Rough figures, taken from calculations and perturbed at random.

The approximate r²SCAN+rVV10 with HSE06 band edges functional places the valence band step from RbYS2 to NdOCl for the NdOCl(001)/RbYS2(0001) heterointerface (remark: 4f levels left out) at -5.15 eV.
The table lists the approximate r²SCAN+rVV10 with HSE06 band edges valence band step from WSe2 to GaN for the hexagonal GaN(0001)A/WSe2(0001) heterointerface as about -0.38 eV.
With exchange and correlation described by approximate r²SCAN+rVV10 with HSE06 band edges, the valence band step from In2S3 to Ba4Sb2O for the Ba4Sb2O(001)/In2S3(001) heterointerface is about 1.9 eV.
The valence band step from CaSnO3 to TeO3 obtained with approximate r²SCAN+rVV10 with HSE06 band edges for the TeO3(0001)/ilmenite-type CaSnO3(0001) heterointerface is about -1.4 eV.
Approximate r²SCAN+rVV10 with HSE06 band edges puts the valence band step from Si2N2O to ZrS3 for the ZrS3(001)/Si2N2O(110) heterointerface at about 0.02 eV.
System: the AlAs(110)/YScO3(001) heterointerface; functional: approximate r²SCAN+rVV10 with HSE06 band edges; valence band step from YScO3 to AlAs: 2.66 eV.
The predicted valence band step from Ag2ZnSiO4 to CdCN2 for the CdCN2(01-12)/Ag2ZnSiO4(010) heterointerface, using approximate r²SCAN+rVV10 with HSE06 band edges, is 0.64 eV.
For reference, the approximate r²SCAN+rVV10 with HSE06 band edges valence band step from CdTe to GeO2 for P42/mnm GeO2(100) on F-43m CdTe(110) is about -3.3 eV.
Checked the approximate r²SCAN+rVV10 with HSE06 band edges valence band step from BAs to BaTiO3 for R3m BaTiO3(11-20) on F-43m BAs(110) and got about -3.3 eV.
Note that the approximate r²SCAN+rVV10 with HSE06 band edges valence band step from HgI2 to GeSb2Te4 for R-3m GeSb2Te4(0001) on P42/nmc HgI2(001) is about 1.52 eV.
Using approximate r²SCAN+rVV10 with HSE06 band edges, we find that the valence band step from LaN to Bi2Te3 for the Bi2Te3(0001)/LaN(100) heterointerface is -0.28 eV.
